Surrogate-model predictions

Q: What does ML-predicted HSE06 give for N on the F site paired with a F vacancy in the +1 charge state in YF3 in Pnma (orthorhombic)?
A: The rate-limiting migration barrier is 0.86 eV.

Q: What does ML-predicted r2SCAN give for vacancy-mediated Mn_C (V_C partner) in TaC (rock-salt)?
A: The diffusion barrier is 4.07 eV.

Q: What does ML-estimated r2SCAN give for As on Cu moving with a neighbouring V_Cu in Cu (fcc)?
A: The long-range migration barrier is 0.83 eV.

Q: What does ML-HSE06 give for Br on interstitial sites in charge state +1 in ZnTe in F-43m (zinc-blende)?
A: The migration enthalpy is 0.71 eV.

Task: estimate the estimated r2SCAN result for vacancy-mediated Nb diffusion in Al2O3 in R-3c (corundum, on Al's site, paired with a vacancy of Al, charge -1).
Answer: activation energy for migration 2.74 eV

Q: What does surrogate r2SCAN give for migration of interstitial arsenic in Y2O3 in Ia-3 (bixbyite, charge +5)?
A: The hopping barrier for long-range diffusion is 2.19 eV.

Task: estimate the ML-estimated r2SCAN result for Cl_int, q = +3 in TiO2 (anatase).
Answer: kinetic barrier to long-range diffusion 1.35 eV

Q: What does ML-predicted r2SCAN give for interstitial Pd diffusion in SnO in P4/nmm (tetragonal, charge +2)?
A: The activation energy for migration is 0.88 eV.

Task: estimate the ML-r2SCAN result for the interstitial N atom, q = -1 in HfO2 in Pca21 (polar orthorhombic).
Answer: energy barrier for diffusion (excluding formation) 0.91 eV

Task: estimate the surrogate r2SCAN result for vacancy-assisted Sb on Si sites (with V_Si) in fluorite-type CoSi2.
Answer: rate-limiting migration barrier 2.15 eV

Q: What does ML-r2SCAN give for the -1 state of In-site As with an adjacent In vacancy in In2O3 (bixbyite)?
A: The hopping barrier for long-range diffusion is 2.61 eV.

Task: estimate the ML-predicted r2SCAN result for migration of interstitial palladium in GeO2 in P42/mnm (rutile, charge +2).
Answer: migration energy 1.04 eV

Q: What does estimated r2SCAN give for Mo on the Si site paired with a Si vacancy in NiSi2 (fluorite-type)?
A: The hopping barrier for long-range diffusion is 1.92 eV.

Task: estimate the ML-predicted r2SCAN result for substitutional Cl on the N sublattice diffusing with a N vacancy in TiN in Fm-3m (rock-salt).
Answer: migration barrier 3.63 eV

Task: estimate the estimated HSE06 result for In_int carrying total charge +3 in SiC in F-43m (3C).
Answer: migration barrier 3.36 eV

Q: What does ML-r2SCAN give for Ba in interstitial configuration in charge state +2 in CaF2 (fluorite-type)?
A: The migration enthalpy is 2.46 eV.

Task: estimate the surrogate r2SCAN result for Ni in interstitial configuration in the +3 charge state in LaAlO3 (rhombohedral).
Answer: long-range migration barrier 2.69 eV

Q: What does ML-estimated HSE06 give for manganese migration by the interstitial mechanism in ZnO in P63mc (wurtzite, charge 0)?
A: The migration energy is 0.58 eV.

Task: estimate the ML-estimated r2SCAN result for Cd migration by the interstitial mechanism in GaSb in F-43m (zinc-blende, charge +2).
Answer: energy barrier for diffusion (excluding formation) 0.55 eV

Task: estimate the ML-r2SCAN result for the W_Y–V_Y complex with charge -2 in YOF in R-3m (rhombohedral).
Answer: long-range migration barrier 3.39 eV

Task: estimate the surrogate r2SCAN result for interstitially diffusing Sb in the -1 charge state in CdTe (zinc-blende).
Answer: energy barrier for diffusion (excluding formation) 0.65 eV

Task: estimate the ML-HSE06 result for vacancy-assisted C on Se sites (with V_Se) [+2] in ZnSe (zinc-blende).
Answer: diffusion barrier 1.73 eV

Task: estimate the ML-predicted r2SCAN result for interstitial Pt atoms in charge state +2 in wurtzite AlN.
Answer: energy barrier for diffusion (excluding formation) 1.68 eV

Task: estimate the surrogate r2SCAN result for Mn migration by the interstitial mechanism in GaP in F-43m (zinc-blende, charge +3).
Answer: rate-limiting migration barrier 1.15 eV

Q: What does ML-estimated HSE06 give for Ta migration by the interstitial mechanism in Si2N2O in Cmc21 (orthorhombic, charge +1)?
A: The energy barrier for diffusion (excluding formation) is 0.9 eV.

Q: What does ML-estimated r2SCAN give for Ni_i carrying total charge +3 in Cu2O (cuprite)?
A: The energy barrier for diffusion (excluding formation) is 0.71 eV.

Q: What does estimated r2SCAN give for diffusing Pd interstitials with charge 0 in BeO (wurtzite)?
A: The long-range migration barrier is 0.67 eV.

Task: estimate the surrogate r2SCAN result for the interstitial In atom, q = +1 in Ga2O3 (β-phase).
Answer: rate-limiting migration barrier 0.88 eV

Q: What does estimated r2SCAN give for Lu migration by the interstitial mechanism in AlAs in F-43m (zinc-blende, charge +1)?
A: The migration barrier is 1.71 eV.

Q: What does estimated r2SCAN give for the interstitial W atom, q = +1 in ZnS (zinc-blende)?
A: The energy barrier for diffusion (excluding formation) is 1.08 eV.

Q: What does ML-estimated HSE06 give for Zn on interstitial sites in the +2 charge state in tetragonal ZrO2?
A: The kinetic barrier to long-range diffusion is 1.73 eV.

Task: estimate the ML-estimated r2SCAN result for Ni migration by the interstitial mechanism in SiGe in F-43m (ordered zinc-blende, charge 0).
Answer: migration enthalpy 0.47 eV